Estimated by a model fitted to DFT

Compound & Space group & System & Method & Result \\
\hline
o-HfO2 & Pca21 & Ti at a site normally held by Hf and the H_i defect on neighbouring sites & surrogate HSE06 & binding energy for E_F pinned at the host's own trapped hole's level 0.03 eV \\
4H-SiC & - & Cl_C-Sc_Si complex & ML-estimated HSE06 & binding energy of the complex formed via Cl_C(-1) + Sc_Si(-1) → Cl_C–Sc_Si(-2) 0.78 eV \\